Estimates for ideal, clean interfaces

crystal  theory  remark  result
scheelite CaWO₄ (101) covered by tetragonal Cr₅B₃ (112)  ML-estimated r2SCAN+rVV10  this method failed a lab check: work of separation  ideal work of separation (W_sep) 1.46 J/m²
monoclinic As₂Te₃ (201) covered by cubic KCl (110)  ML-estimated r2SCAN+rVV10  -  ideal work of separation (W_sep) 0.2 J/m²
Pb (001) on top of Ti₂N (101)  ML-estimated r2SCAN+rVV10  this method has passed no lab check, and failed one on pairs that react  separation work 1.83 J/m²
cubic Pd₁₃Te₃ (111) covered by cubic Laves phase YNi₂ (111)  ML-estimated r2SCAN+rVV10  -  ideal work of separation (W_sep) 4.17 J/m²
tetragonal K₂MgH₄ (001) covered by cubic BaSnO₃ (100)  ML-estimated r2SCAN+rVV10  -  ideal work of separation (W_sep) 1.9 J/m²
C2/m Ni3Sn4(100) on Im-3m Fe(110)  ML-estimated r2SCAN+rVV10  -  ideal work of separation (W_sep) 3.29 J/m²
I4/mmm NbPd3(001) on C2/m NbAs2(10-1)  ML-estimated r2SCAN+rVV10  -  ideal work of separation (W_sep) 2.91 J/m²
orthorhombic Zn₂SnO₄ (010) [spinel (110)] covered by half-Heusler LiZnN (110)  ML-estimated r2SCAN+rVV10  -  ideal work of separation (W_sep) 2.42 J/m²